compound	theory	remark	work of separation W_sep [J/m^2]
Cu3Au(111) on NaTaO3(001) (orthorhombic perovskite structure)	ML-r²SCAN+rVV10	this method failed a lab check	0.75
Cd(0001) on VN(001) (rock salt structure)	ML-r²SCAN+rVV10	this method failed a lab check	0.92
Co(0001) on N-ended Ta2N(11−21) (ε-Fe2N structure)	ML-r²SCAN+rVV10	this method failed a lab check	3.01
film of CuAu(101) on rock salt-structured LiF(110)	ML-r²SCAN+rVV10	this method failed a lab check	0.52
film of Cu3Au(111) on bixbyite-structured Sc2O3(110)	ML-r²SCAN+rVV10	this method failed a lab check	1.02
Pt3Sn(111) on MgAl2O4(001) (spinel structure)	ML-r²SCAN+rVV10	this method failed a lab check	0.76
film of Ir(111) on delafossite-structured PtCoO2(01−12)	ML-r²SCAN+rVV10	this method failed a lab check	2.47
film of Ni(111) on orthorhombic perovskite-structured LaGaO3(010)	ML-r²SCAN+rVV10	this method failed a lab check	2.28
Al(111) on CaMoO4(001) (scheelite structure)	ML-r²SCAN+rVV10	this method failed a lab check	0.78
film of Y(0001) on ZrO2(210) (polar orthorhombic hafnia type)	ML-r²SCAN+rVV10	this method failed a lab check	2.11
film of Pt(001) on valentinite-structured Sb2O3(100)	ML-r²SCAN+rVV10	this method failed a lab check	1.09
film of Zn(0001) on SiC(110) (zinc blende type)	ML-r²SCAN+rVV10	this method failed a lab check	1.82